Estimated by a model fitted to DFT

When a single Sc atom replacing Al immediately neighbouring Sr at a site normally held by Al in 2H-AlN is calculated with estimated HSE06, the binding energy (positive if they attract) (Fermi level at the valence band's top) is -0.02 eV.
We ran estimated HSE06 on the Na_Cd-Ta_Cd complex in zinc-blende CdTe and found that its binding energy in the neutral charge state is 1.83 eV.
We ran ML-predicted HSE06 on Li at an interstitial site immediately neighbouring the Sn-on-B substitution in h-BN in P63/mmc and found that its pair binding energy at total charge -2 is 1.7 eV.
We ran ML-HSE06 on lanthanum substituting for aluminum paired with antimony at an aluminum site in alpha-Al2O3 and found that its binding energy of the 0 complex is 0.33 eV.
We ran ML-HSE06 on Li replacing a Ga atom next to Y substituting for Ga in zinc-blende GaAs and found that its binding energy with pair and constituents neutral is 0.23 eV.
When a complex of Mg in place of one Sn atom and Te in place of one O atom in rutile SnO2 is calculated with ML-predicted HSE06, the binding energy when E_F lies at the conduction band's bottom is 0.65 eV.
When the F_i defect directly beside an extra Na atom between lattice sites in α-quartz SiO2 is calculated with estimated HSE06, the complex binding energy, F_i(-1) + Na_i(+1) → F_i–Na_i(0) is 1.41 eV.
When the Y_Zr-V_Zr complex in Hf0.5Zr0.5O2 in hafnia's polar orthorhombic form, with Hf and Zr in alternate (001) planes is calculated with ML-predicted HSE06, the binding energy with the Fermi level at mid-gap is -0.43 eV.
When Ge on Cu's site next to Sn on Cu's site in cuprite (Cu2O) is calculated with ML-predicted HSE06, the binding energy for E_F pinned at the valence band's top is -0.39 eV.
We ran surrogate HSE06 on the Pt_Si-Sc_Si complex in silicon and found that its binding energy of the +1 complex is 1.47 eV.
We ran surrogate HSE06 on W in place of one Hf atom beside Ti at a Hf site in monoclinic HfO2 and found that its complex binding energy for total charge -1 is 0.04 eV.
When a complex of F on the O site and a Ni atom at an interstitial site in monoclinic ZrO2 in P21/c is calculated with surrogate HSE06, the stabilization energy of the pair in F_O(+1) + Ni_i(0) → F_O–Ni_i(+1) is 0.19 eV.
We ran ML-predicted HSE06 on Zr on Ti's site next to interstitial F in anatase TiO2 in I41/amd and found that its binding energy of the pair in charge state 0 is 0.06 eV.
When the In_Si-Si_Hf complex in hafnon, HfSiO4 is calculated with ML-estimated HSE06, the fixed-charge binding energy (q = -3) is 0.08 eV.
When interstitial F with the Na interstitial as its nearest neighbour in β-Ga2O3 is calculated with ML-estimated HSE06, the binding energy (positive if they attract) (F_i(-1) + Na_i(+1) → F_i–Na_i(0)) is 0.85 eV.
We ran estimated HSE06 on Ge on Zn's site next to Ti on Zn's site in crystalline InGaZnO4, with Ga and Zn ordered in rows and found that its energy released by the reaction Ge_Zn(+2) + Ti_Zn(+2) + 2 e⁻ → Ge_Zn–Ti_Zn(+2) is -0.86 eV.
When a nearest-neighbor pair of a N interstitial and Si replacing an In atom in CuAu-I ordered InGaAs2 (an ordered alloy) is calculated with ML-estimated HSE06, the Fermi-level-dependent binding energy at mid-gap is 0.86 eV.
When F at a site normally held by Se directly beside F occupying one Se site in bulk 2H-WSe2 is calculated with ML-estimated HSE06, the complex binding energy, F_Se(0) + F_Se(0) → F_Se–F_Se(0) is 0.97 eV.
We ran ML-estimated HSE06 on the 1NN complex of an extra O atom between lattice sites with a single Na atom replacing B in cubic BAs in F-43m and found that its binding energy in the neutral charge state is 0.99 eV.
We ran ML-predicted HSE06 on a nearest-neighbor pair of a H_i interstitial and C in place of one F atom in CaF2 in Fm-3m and found that its binding energy (positive if they attract) (C_F(-1) + H_i(+1) → C_F–H_i(0)) is 3.42 eV.
When Al on C's site next to P on Si's site in 4H-SiC is calculated with ML-estimated HSE06, the binding energy (attraction positive) for Al_C(+1) + P_Si(+1) → Al_C–P_Si(+2) is 0.46 eV.
We ran surrogate HSE06 on the N monovacancy next to In occupying one Si site in Si2N2O in Cmc21 and found that its binding energy (positive if they attract) (In_Si(+1) + v_N(+1) → In_Si–v_N(+2)) is 3.49 eV.
When the nearest-neighbour configuration of the Hf_Ga substitutional defect and the N monovacancy in α-GaN is calculated with estimated HSE06, the binding energy of the complex formed via Hf_Ga(+1) + v_N(0) → Hf_Ga–v_N(+1) is 0.38 eV.
When the 1NN complex of a single Sr atom replacing Ge with the Te_O substitutional defect in rutile GeO2 is calculated with surrogate HSE06, the association energy for Sr_Ge(-1) + Te_O(0) → Sr_Ge–Te_O(-1) is 1.62 eV.
We ran surrogate HSE06 on a V_O vacancy beside Zn on the Mg site in MgO in Fm-3m and found that its binding energy (positive if they attract) (Zn_Mg(0) + v_O(+1) → Zn_Mg–v_O(+1)) is 0.43 eV.
We ran ML-estimated HSE06 on a nearest-neighbor pair of a Cu_i interstitial and gallium at a germanium site in diamond-cubic Ge in Fd-3m and found that its binding energy (positive if they attract) (Ga_Ge(-1) + Cu_i(+1) → Ga_Ge–Cu_i(0)) is 0.41 eV.
We ran estimated HSE06 on Ti occupying one Zn site adjacent to Ga occupying one Zn site in zincite (ZnO) and found that its binding energy (attraction positive) for Ga_Zn(+1) + Ti_Zn(+1) → Ga_Zn–Ti_Zn(+2) is -0.51 eV.
When the S_O-Sn_In pair in c-In2O3 is calculated with ML-estimated HSE06, the complex binding energy for total charge +1 is -0.02 eV.
We ran ML-HSE06 on Fe at an Al site paired with an In atom occupying an Al site in zinc-blende AlAs in F-43m and found that its energy lowering upon pairing, Fe_Al(-1) + In_Al(0) → Fe_Al–In_Al(-1) is 0.04 eV.
We ran estimated HSE06 on the 1NN complex of a single C interstitial with substitutional Na on the Sn site in litharge-type SnO and found that its binding energy at E_F = mid-gap is 1.06 eV.
When Li on Ga's site next to interstitial vanadium (V, which isn't a vacancy) in zinc-blende GaP in F-43m is calculated with surrogate HSE06, the binding energy of the complex (> 0 is attractive) for p-type limit, E_F = E_v is 1.75 eV.
When interstitial sodium beside arsenic substituting for silicon in SiGe, ordered as zinc blende (the real alloy is random) is calculated with surrogate HSE06, the binding energy of the +2 complex is -0.34 eV.